Surrogate-model predictions

{"compound": "CuAu-I ordered InGaAs2", "space_group": "P-4m2", "system": "Mo on In's site next to a vacancy of In, an ordered alloy", "method": "ML-estimated HSE06 hybrid DFT", "remark": "shallow levels aren't counted", "charge-state transition level (0/−1) under the CBM [eV]": 0.42}
{"compound": "2H-WS2", "system": "Na(W)-Ni(W) complex", "method": "ML-estimated HSE06 hybrid DFT", "remark": "shallow levels aren't counted", "charge-state transition level (−2/−3) under the CBM [eV]": 0.29}